Q: What does ML-DFT-r2SCAN give for a neutral vacancy on the oxygen sublattice in In2AlScB4O12 [R32] (O-rich)?
A: The formation energy E_f is 6.00 eV.

Q: What does ML-r²SCAN+rVV10 give for a neutral vacancy on the silver sublattice in ZnAg2Mg [Fm-3m] (Ag-rich)?
A: The formation energy E_f is 0.54 eV.